Ti2Ru4Zn3 (No. 164) | ML-r²SCAN | resistivity–mean free path product (ρλ): 17 ×10⁻¹⁶ Ω m²
Ti6CuAl5 (No. 10) | ML-r²SCAN | DOS at E_F: 0.52 per eV per atom
Li2Co2NiPd3 (No. 187) | ML-PBEsol | site magnetic moment (max.): 1.9 μ_B
Ti10MnGa8Pt24 (No. 123) | ML-r²SCAN | ε″ (interband, 1 eV): 32
Li4Pd(PO4)2 (No. 12) | ML-r2SCAN with spin–orbit coupling | conduction-band spin splitting: 0 meV
CaNi2WN4 (No. 31) | ML-r²SCAN | frequency of the strongest IR mode: 846 cm⁻¹
HgWAsPSe2 (No. 166) | ML-r2SCAN+rVV10 and r2SCAN | electron polaron effective mass: 0.39 m_e
GaGeBiO5 (No. 43) | ML-r2SCAN shifted to the HSE06 gap with spin–orbit coupling | long-wavelength refractive index: 2.1
antiperovskite Ti3InN | ML-r²SCAN (remark: probably metallic, and in good metals electrons carry most of the heat) | minimum lattice thermal conductivity: 1.2 W/m-K
NaSmSe2 (R-3m), Ca on Sm's site, in the growth that favours it most | ML-r2SCAN+rVV10 with HSE06 band edges (remark: further charges may be stable) | formation energy in the +1 charge state with the Fermi level at the valence band maximum: 1.1 eV
double perovskite Ca2ScSbO6, Mg substitutional on Sc (Mg_Sc), in the growth limit that most favours this defect | ML-r2SCAN with HSE06 band edges (remark: further charges may be stable) | formation energy in the -1 charge state with the Fermi level at the valence band maximum: 2.3 eV
LaMg2NbZnPb3 (No. 65) | ML-r²SCAN | ε″ (interband, 2 eV): 24